ML-HSE06 predicts that tetragonal Mo4Na4O16Zr (I41/a) has a formation energy from the elements of -2.22 eV/atom.
ML-r2SCAN gives tetragonal Fe3LiNi12 (P4/mmm) a bulk modulus B of 195 GPa.
ML-r2SCAN+rVV10 predicts that Rb2(SeH)Br (P21/m) has a shear modulus of elasticity of 6.0 GPa.
ML-r2SCAN predicts that monoclinic AsCuHgSe2Si (0 0 1) (P21) has a valence band maximum below the vacuum level of 5.08 eV.
ML-r2SCAN predicts that tetragonal ReSiV2 (1 1 0) (P42/n) has a workfunction of 4.28 eV.
ML-HSE06 gives tetragonal potassium copper fluoride (KCuF3) (I4/mcm) an estimated VBM–CBM gap of 4.54 eV.
ML-r2SCAN predicts that ZrNi4V (F-43m) has a bulk modulus B of 191 GPa.
ML-r2SCANh gives orthorhombic potassium calcium bromide (KCaBr3) (Cmcm) an ε∞ of 2.82.
ML-HSE06 + SOC predicts that the junction between Al0.5Ga0.5As0.1875Sb0.8125 and Cd0.75Mg0.25S0.5Se0.5, coherently strained to (001)-oriented InAs (remark: this method failed a lab check) has a conduction-band offset (Cd0.75Mg0.25S0.5Se0.5 minus Al0.5Ga0.5As0.1875Sb0.8125) of -0.78 eV.
ML-r2SCAN+rVV10 predicts that orthorhombic ordered Ga0.2Al0.8As (Imm2) has an estimated VBM–CBM gap of 1.72 eV.
ML-HSE06 predicts that RbInBr (R-3m) has an estimated VBM–CBM gap of 0.22 eV.
ML-HSE06 + SOC predicts that the junction between InGaSb (43.75% In) and HgMgSe (18.75% Hg), coherently strained to (001)-oriented In0.125Ga0.875Sb (remark: this method failed a lab check) has a valence-band offset (In0.4375Ga0.5625Sb minus Hg0.1875Mg0.8125Se) of 1.84 eV.
ML-r2SCAN gives NbAlPb2O7 (P2/m) (at 300 K) an isotope-pure lattice thermal conductivity (LTC) of 1.97 W/(m K).
ML-r2SCAN predicts that a-Sn0.5Ga0.42In0.08O1.75 (remark: a learned potential made the glass) has a static dielectric constant ε0 of 13.7.
ML-r2SCAN+rVV10 gives monoclinic O8Rb2W (P21/c) (remark: without LO-TO splitting) a highest-frequency Γ mode without LO–TO splitting of 1029 cm-1.
ML-r2SCAN gives Bi2Ge4Te5Se2 (Cm) a r2SCAN-BTE orientationally averaged lattice thermal conductivity at 300 K in the isotopically pure limit of 1.13 W/(m K).